Surrogate-model predictions

| Compound | Symmetry | Case | Method | Remark | Result |
|---|---|---|---|---|---|
| AlN | - | Fe(i)–S(N) | estimated DFT-HSE06 | - | binding energy for E_F at midgap (energy cost of separating the pair) -0.5 eV |
| ZnSe | F-43m | Co migration by the interstitial mechanism, zinc-blende, charge -1 | ML-predicted DFT-r2SCAN | - | migration barrier 0.56 eV |
| anatase TiO2 | - | Mn(i)–H(i) | estimated DFT-HSE06 | shallow levels aren't counted | (2+/+) CTL below the CBM 0.44 eV |
| monoclinic ZrHfO4 | Pc | C(i)–Ti(Zr), compositionally ordered alloy | surrogate DFT-HSE06 | shallow levels aren't counted | (2+/0) CTL above the VBM 3.13 eV |
| zinc-blende GaAs | F-43m | Sr on Ga's site next to interstitial K | ML-DFT-HSE06 | - | binding energy for E_F at the CBM (energy cost of separating the pair) 0.48 eV |
| quartz-type GeO2 | - | S(O)–Hf(Ge) | surrogate DFT-HSE06 | shallow levels aren't counted | (3+/2+) CTL above the VBM 0.73 eV |
| C-type Y2O3 | - | Te(O)–Ge(Y) | ML-DFT-HSE06 | shallow levels aren't counted | (-/2-) CTL above the VBM 5.1 eV |
| GaN | - | Lu(Ga)–F(N) | ML-estimated DFT-HSE06 | - | binding energy for F(N)[0] + Lu(Ga)[0] ⇌ (F(N)-Lu(Ga))[0] (energy cost of separating the pair) 0.73 eV |
| rutile SnO2 | P4_2/mnm | F(i)–Hf(Sn) | surrogate DFT-HSE06 | - | binding energy for neutral defects (energy cost of separating the pair) 0.54 eV |
| monoclinic ZrO2 | P21/c | S on O's site next to W on Zr's site | ML-estimated DFT-HSE06 | shallow levels aren't counted | (2+/+) CTL above the VBM 2.95 eV |
| AlAs | - | Si(Al)–N(As) | ML-estimated DFT-HSE06 | - | binding energy for E_F at the VBM (energy cost of separating the pair) -0.12 eV |
| bixbyite In2O3 | Ia-3 | S(O)–Al(In) | ML-predicted DFT-HSE06 | - | binding energy for Al(In)[0] + S(O)[6+] ⇌ (Al(In)-S(O))[6+] (energy cost of separating the pair) 1.15 eV |
| baddeleyite-type HfO2 | - | Mn(i)–In(Hf) | ML-predicted DFT-HSE06 | shallow levels aren't counted | (-/2-) CTL above the VBM 4.67 eV |
| monoclinic ZnGaInO4 | P2/m | Re(Ga)–In(O), compositionally ordered alloy | ML-predicted DFT-HSE06 | - | binding energy for E_F at the VBM (energy cost of separating the pair) -4.04 eV |
| quartz (SiO2) | P3_221 | F(i)–Ag(Si) | surrogate DFT-HSE06 | - | binding energy for Ag(Si)[0] + F(i)[+] ⇌ (Ag(Si)-F(i))[+] (energy cost of separating the pair) 1.55 eV |
| 3C-SiC | F-43m | Mg(Si)–Bi(Si) | surrogate DFT-HSE06 | - | binding energy for neutral defects (energy cost of separating the pair) 2.13 eV |
| GaSb | - | Cl(i)–Mn(Ga) | ML-estimated DFT-HSE06 | - | binding energy for Mn(Ga)[-] + Cl(i)[+] ⇌ (Mn(Ga)-Cl(i))[0] (energy cost of separating the pair) 0.6 eV |
| beta-Ga2O3 | C2/m | La(Ga)–B(Ga) | ML-predicted DFT-HSE06 | - | binding energy for B(Ga)[+] + La(Ga)[0] ⇌ (B(Ga)-La(Ga))[+] (energy cost of separating the pair) 0.83 eV |
| rhombohedral perovskite AlLaO3 | - | In(Al)–Fe(Al) | estimated DFT-HSE06 | - | binding energy for E_F at midgap (energy cost of separating the pair) 0.04 eV |
| MgO | - | Co(i)–Sn(Mg) | ML-estimated DFT-HSE06 | shallow levels aren't counted | (+/0) CTL above the VBM 5.23 eV |
| ZnO | - | Mn(i) diffusion, charge state +1 | ML-estimated DFT-r2SCAN | - | migration barrier 0.73 eV |
| cubic diamond (C) | - | O(C)–Cr(C) | ML-DFT-HSE06 | - | binding energy for E_F at the VBM (energy cost of separating the pair) 1.81 eV |
| 2H-MoS2 | - | Ti(Mo)–Ca(Mo) | surrogate DFT-HSE06 | shallow levels aren't counted | (-/2-) CTL above the VBM 0.7 eV |
| α-Al2O3 | - | Li(i)–Ca(Al) | ML-estimated DFT-HSE06 | - | binding energy for neutral defects (energy cost of separating the pair) 7.66 eV |
| 2H-WSe2 | - | Sn(W)–N(Se) | ML-DFT-HSE06 | - | binding energy for N(Se)[0] + Sn(W)[0] ⇌ (N(Se)-Sn(W))[0] (energy cost of separating the pair) 0.13 eV |
| CuAu-I ordered InGaAs2 | P-4m2 | Cl on As's site next to a vacancy of Ga, an ordered alloy | ML-predicted DFT-HSE06 | - | binding energy for E_F at the VBM (energy cost of separating the pair) 1.83 eV |
| beta-Si3N4 | P63/m | Ti on Si's site next to interstitial K | surrogate DFT-HSE06 | shallow levels aren't counted | acceptor ionization energy (0/-) 4.41 eV |
| sinoite (Si2N2O) | - | Cl(O)–Cd(Si) | ML-estimated DFT-HSE06 | shallow levels aren't counted | (+/0) CTL above the VBM 0.67 eV |
| zinc-blende GaP | F-43m | W on Ga's site next to interstitial C | ML-predicted DFT-HSE06 | - | binding energy for W(Ga)[0] + C(i)[0] ⇌ (W(Ga)-C(i))[0] (energy cost of separating the pair) 1.74 eV |
| LiTaO3 | R3c | Be migration by the interstitial mechanism, rhombohedral, charge +2 | ML-predicted DFT-r2SCAN | - | migration barrier 1.03 eV |
| diamond cubic Si | Fd-3m | Br on Si's site next to Sb on Si's site | surrogate DFT-HSE06 | - | binding energy for neutral defects (energy cost of separating the pair) 0.89 eV |
| C-type Sc2O3 | - | C(Sc)–C(O) | ML-estimated DFT-HSE06 | shallow levels aren't counted | (5+/3+) CTL above the VBM 2.26 eV |